Estimates, from a fitted model

For each compound: ML-estimated average atomic volume [Å³]; ML-estimated Debye temperature [kelvin]; ML-estimated bulk modulus [gigapascals]; ML-estimated thermal conductivity [W/(m K)]
Zr₃S | 19.81, 289, 120, 4.54
NiH₉C₇N₃O₇ | 9.84, 341, 17, 2.45
W₃Tl₂O₁₂ | 14.21, 240, 63, 2.08
Na2MgCO4 | 10.93, 513, 61, 2.81
FeTiP3O11 | 12.49, 533, 71, 3.24
Sn₃Zn₃S₉NO₄ | 22.7, 248, 34, 1.40
CsCa₀.₉₇Tm₀.₀₃I₃ | 44.9, 119, 13, 0.56
KIn4Sn6 | 29.7, 152, 36, 12.4